Machine-learning estimates, not calculations

According to estimated r2SCAN+rVV10, Fe2B(101) covered by YPt3(100) has a work of separation of 4.04 J m-2.
At the estimated r2SCAN+rVV10 level, Pm-3m LaSn3(100) on P63mc ZnO(10-10) (remark: this method failed a lab check: work of separation) shows a work of separation of 1.6 J m-2.